Formula & Symmetry & Functional & Result \\
\hline
La4NbN5 & I4, no. 79 & ML-r2SCAN & estimated band gap with spin-orbit coupling 0.00 eV \\
V4Sb & Imma & ML-r2SCAN & Young's modulus 187 GPa \\